These calculated values have been blurred a little, so none is exact

GaN, complex formed by magnesium at the gallium position and calcium at the gallium position
functional: approximate HSE06
remark: the host may rearrange around Ca_Ga–Mg_Ga(+1)
pair binding energy for Ca_Ga^+ + Mg_Ga^0 → (Ca_Ga-Mg_Ga)^+ (positive = bound): 0.82 eV